Calculated results with some random noise added

## zinc blende gallium arsenide (F-43m, cubic), (Va_{As} + N_{As}) complex
approximate HSE06 results
remark: N_As–v_As can rearrange into a lower defect; v_As can rearrange into a lower defect
association energy for (N_{As}-Va_{As})^{•} formed from N_{As}^{×} + Va_{As}^{•} (positive if bound): 0.14 eV

## zinc blende indium phosphide, (Zn_{In} + Be_{In}) complex
approximate HSE06 results
remark: the host may rearrange around Be_In–Zn_In(0)
association energy for neutral defects (positive if bound): 0.22 eV

## alpha-SnO (P4/nmm), Y on Sn's site next to a vacancy of O
approximate HSE06 results
remark: Y_Sn–v_O(+1) has rearranged away from the named sites; Y_Sn–v_O(-1) has rearranged away from the named sites; at or just beyond a band edge in HSE06
transition level (+/−) above E_v: 0.62 eV

## hexagonal lanthanum oxide, (H_{i} + N_{O}) complex
approximate HSE06 results
remark: the host may rearrange around N_O–H_i(+6); N_O–H_i(+6) may not be converged; N_O–H_i(+5) may not be converged
transition level (6+/5+) below E_c: 4.23 eV

## wurtzite aluminum nitride, (Li_{Al} + C_{N}) complex
approximate HSE06 results
remark: C_N–Li_Al can rearrange into a lower defect
association energy for (C_{N}-Li_{Al})′′ formed from C_{N}′ + Li_{Al}′ (positive if bound): 0.93 eV

## monoclinic zirconia, (Va_{Zr} + Hf_{Zr}) complex
approximate HSE06 results
remark: the host may rearrange around Hf_Zr–v_Zr(0); Hf_Zr–v_Zr can rearrange into a lower defect; the host may rearrange around v_Zr(0); v_Zr can rearrange into a lower defect
association energy for (Hf_{Zr}-Va_{Zr})^{×} formed from Hf_{Zr}^{×} + Va_{Zr}^{×} (positive if bound): 0.47 eV

## cubic yttrium oxide (Ia-3, cubic), (Zr_{Y} + Si_{Y}) complex
approximate HSE06 results
triple donor level (3+/2+) above E_v: 0.83 eV

## monoclinic hafnium oxide, (F_{i} + Ba_{Hf}) complex
approximate HSE06 results
remark: Ba_Hf–F_i can rearrange into a lower defect
acceptor ionization energy (0/−): 0.95 eV

## HfZrO4 (HZO) (Pc, monoclinic), (N_{O} + Al_{Zr}) complex, chemically ordered alloy
approximate HSE06 results
association energy for (Al_{Zr}-N_{O})^{•••} formed from Al_{Zr}′ + N_{O}^{••••} (positive if bound): 2.49 eV

## 4H-SiC (P63mc), F on C's site next to Si on C's site
approximate HSE06 results
donor level (+/0) above E_v: 2.68 eV

## cubic gallium antimonide, (Ga_{Sb} + Be_{Ga}) complex
approximate HSE06 results
remark: Ga_Sb(0) may not be converged
association energy for p-type limit, E_F = E_v (positive if bound): 0.1 eV

## zinc blende gallium phosphide, (H_{i} + Va_{P}) complex
approximate HSE06 results
remark: v_P–H_i(-2) can rearrange into a lower defect; v_P–H_i can rearrange into a lower defect; v_P can rearrange into a lower defect
association energy for (Va_{P}-H_{i})′′ formed from Va_{P}′ + H_{i}′ (positive if bound): 1.41 eV

## wurtzite beryllium oxide, Si_{i} diffusion, neutral
approximate HSE06 results
remark: The test that the top is a first-order saddle didn't settle
migration barrier in the (0 0 1) plane: 0.93 eV

## alpha-alumina, (Va_{Al} + F_{O}) complex
approximate HSE06 results
remark: v_Al can rearrange into a lower defect
association energy for (F_{O}-Va_{Al})^{×} formed from F_{O}^{•} + Va_{Al}′ (positive if bound): 1.39 eV

## diamond cubic silicon, (Zn_{Si} + Zn_{Si}) complex
approximate HSE06 results
association energy for neutral defects (positive if bound): 1.4 eV

## quartz (silica) (P3_221, trigonal), (C_{O} + Al_{Si}) complex
approximate HSE06 results
remark: Al_Si–C_O(-1) is lower with its parts further apart
association energy for (Al_{Si}-C_{O})′ formed from Al_{Si}′ + C_{O}^{×} (positive if bound): -0.51 eV

## anatase titanium dioxide (I4_1/amd, tetragonal), (Y_{Ti} + Y_{Ti}) complex
approximate HSE06 results
association energy for (Y_{Ti}-Y_{Ti})^{×} formed from Y_{Ti}^{×} + Y_{Ti}^{×} (positive if bound): 0.38 eV

## bcc tantalum, aluminum–vacancy pair moving on the tantalum sublattice
approximate r2SCAN results
migration barrier in all three dimensions: 0.97 eV

## rutile SnO2 (P42/mnm), Al on Sn's site next to Sb on Sn's site
approximate HSE06 results
donor level (+/0) above E_v: 0.53 eV

## C (Fd-3m), Sn on C's site next to interstitial H
approximate HSE06 results
donor level (+/0) above E_v: 2.65 eV

## bulk 2H-tungsten disulfide, Hf_{i} diffusion, neutral
approximate r2SCAN results
remark: In r2SCAN a form with the displaced host atom further from the guest, or the host further rearranged, lies up to 0.2 eV below the lowest compact form; If the spin changes on the way, to 2 unpaired electrons, the barrier in r2SCAN could be as low as 0.64 eV; If the spin changes on the way, to 2 unpaired electrons, the barrier in HSE06 could be as low as 0.69 eV
migration barrier in the (0 0 1) plane: 1.02 eV

## InGaZnO4 (IGZO) (P2/m, monoclinic), (H_{i} + H_{i}) complex, chemically ordered alloy
approximate HSE06 results
association energy for n-type limit, E_F = E_c (positive if bound): -0.73 eV

## rock salt magnesium oxide, copper–vacancy pair moving on the magnesium sublattice, -2 charge state, unpaired electrons: 1
approximate r2SCAN results
remark: The lowest form has the vacancy as far from the guest as the definition allows, so they may repel, and be kept together only by the definition
migration barrier in all three dimensions: 2.23 eV